Estimates, from a fitted model

# ML-estimated thermal conductivity λ [W/(cm K)]; ML-estimated formation enthalpy [eV/atom]
ScF1.11Cl1.89, 0.0430 -3.10
NiZnBi, 0.404 -0.13
TaNiSn (space group F-43m, no. 216), 0.113 -0.21
NaNdGe2O6, 0.0238 -2.53
K5GeP3, 0.0125 -0.53
Mn3Ge2Te6, 0.0160 -0.34
FeSe0.74S0.26, 0.0367 -0.41
IrSnO4, 0.242 -1.37